Estimates, from a fitted model

Each compound, then its ML-estimated fusion temperature [K]
Ta0.3Mn0.7C0.94: 2200
AuSeBr7: 380
Co6PrGe4: 1500
SnMn2AgS6: 1100
K3LaCl6: 940
Si6Cl4O2: 760
SnLu: 1800
NbI3 (niobium(III) iodide): 950